Compound & Symmetry & System & Functional & Remark & Result \\
\hline
Fr2TeF6 & P3 & - & ML-r2SCAN+U & - & ν 0.319 \\
Ba$_{5}$Mg$_{15}$In$_{4}$Si$_{8}$ & P$\bar{3}$m1 & - & ML-r2SCAN meta-GGA & - & interband ε$_{2}$ at 1 eV 15.2 \\
Rb2Na6Ca3CuAs5 & Immm & - & ML-r2SCAN shifted to the HSE06 gap & - & n(0) 2.61 \\
TmLiS$_{2}$ & P$\bar{4}$2$_{1}$m & absolute temperature 300 K & ML-r2SCAN+rVV10 & - & LTC along the c-axis 3.24 W m-1 K-1 \\
CuAu$_{2}$F$_{8}$ & I$\bar{4}$ & - & ML-r2SCAN meta-GGA & - & electron effective mass in the ab plane 13.0 m₀ \\
amorphous Al60Hf31Mg9 oxynitride with 53% N & - & - & ML-r2SCAN+rVV10 & a learned potential made the glass & mean bond length 1.977 Å \\
Ni2GaSeS2 & P1 & - & ML-HSE06 hybrid DFT & - & predicted SOC-corrected band gap 1.12 eV \\
Al$_{2}$GeSb$_{2}$ & Pmm2 & - & ML-r2SCAN meta-GGA & - & average volume per atom 28.0 Å3/atom \\